Estimates from a network trained on simulations

an ML model of a dielectric-dependent hybrid + SOC predicts that the junction between β-Ga0.5Al1.5O3 and β-AlGaO3 on a (−201) β-Al1.25In0.25Ga0.5O3 substrate (remark: this method failed a lab check) has a CBO (second layer relative to the first layer) of -0.38 eV.
an ML model of a dielectric-dependent hybrid + SOC predicts that the junction between β-Ga1.5In0.5O3 and β-AlGaO3 on a (001) β-Al0.5Ga1.5O3 substrate (remark: this method failed a lab check) has a CBO (second layer relative to the first layer) of 1.33 eV.
an ML model of a dielectric-dependent hybrid + SOC predicts that the junction between SrHfO3 and Sr0.5Pb0.5Sn0.5Ti0.5O3 on a (001) SrTiO3 substrate (remark: this method failed a lab check) has a CBO (second layer relative to the first layer) of -1.41 eV.
an ML model of a dielectric-dependent hybrid + SOC gives YScO3/LaGa0.25Sc0.75O3 on Ca0.5Pb0.5SnO3(001) (remark: this method failed a lab check) a CBO (second layer relative to the first layer) of -0.22 eV.
an ML model of a dielectric-dependent hybrid + SOC predicts that the junction between PbSnO3 and Sr0.5Ba0.5ZrO3 on a (001) SrZr0.75Sn0.25O3 substrate (remark: this method failed a lab check) has a CBO (second layer relative to the first layer) of 1.66 eV.
an ML model of a dielectric-dependent hybrid + SOC predicts that Sr0.5Ca0.5ZrO3/SrSnO3 on SrZrO3(001) (remark: this method failed a lab check) has a CBO (second layer relative to the first layer) of -2.04 eV.
an ML model of a dielectric-dependent hybrid + SOC gives the junction between β-Al1.25In0.25Ga0.5O3 and β-Ga0.5Al1.5O3 on a (−201) β-Al0.5Ga1.5O3 substrate (remark: this method failed a lab check) a CBO (second layer relative to the first layer) of 0.46 eV.
an ML model of a dielectric-dependent hybrid + SOC predicts that the junction between K0.5Ag0.5Nb0.5Sb0.5O3 and KNb0.25Ta0.75O3 on a (001) LaScO3 substrate (remark: this method failed a lab check) has a CBO (second layer relative to the first layer) of -0.55 eV.
an ML model of a dielectric-dependent hybrid + SOC gives KTaO3/NaNbO3 on SrTiO3(001) (remark: this method failed a lab check) a CBO (second layer relative to the first layer) of -0.28 eV.
an ML model of a dielectric-dependent hybrid + SOC predicts that K0.5Ag0.5TaO3/BaTiO3 on SrTiO3(001) (remark: this method failed a lab check) has a CBO (second layer relative to the first layer) of -0.23 eV.
an ML model of a dielectric-dependent hybrid + SOC predicts that the junction between LaAlO3 and YAlO3 on a (001) YGaO3 substrate (remark: this method failed a lab check) has a CBO (second layer relative to the first layer) of 1.45 eV.
an ML model of a dielectric-dependent hybrid + SOC predicts that the junction between PbTiO3 and BaGe0.75Hf0.25O3 on a (001) LaGaO3 substrate (remark: this method failed a lab check) has a CBO (second layer relative to the first layer) of 0.21 eV.